orthorhombic Co₃In₂Sn₂ [#71] was studied in ML-r2SCAN (remark: probably metallic, and in good metals electrons carry most of the heat), where its amorphous limit of the lattice thermal conductivity equals 0.81 W/(m·K). Within ML-r2SCAN, rhombohedral Au₄Pd₂Ag [#166] (remark: probably metallic, and in good metals electrons carry most of the heat) is found to have an amorphous limit of the lattice thermal conductivity of 0.54 W/(m·K). Within ML-r2SCAN, Ta5Ru4Rh [P4/mmm] (remark: probably metallic, and in good metals electrons carry most of the heat) is found to have an amorphous limit of the lattice thermal conductivity of 0.9 W/(m·K). MgTi2WO8 [C2/m] was studied in ML-r2SCAN, where its amorphous limit of the lattice thermal conductivity equals 1.7 W/(m·K). Within ML-r2SCAN, rhombohedral Sn₂Pd₃Mg [#166] (remark: probably metallic, and in good metals electrons carry most of the heat) is found to have an amorphous limit of the lattice thermal conductivity of 0.65 W/(m·K). Within ML-r2SCAN, tetragonal Hf₂IrV₂ [#139] (remark: probably metallic, and in good metals electrons carry most of the heat) is found to have an amorphous limit of the lattice thermal conductivity of 0.77 W/(m·K). Within ML-r2SCAN+rVV10, rhombohedral La₂RhTe [#166] (remark: probably metallic, and in good metals electrons carry most of the heat) is found to have an amorphous limit of the lattice thermal conductivity of 0.45 W/(m·K). hexagonal Ti₄GaGe [#175] was studied in ML-r2SCAN (remark: probably metallic, and in good metals electrons carry most of the heat), where its amorphous limit of the lattice thermal conductivity equals 1.2 W/(m·K).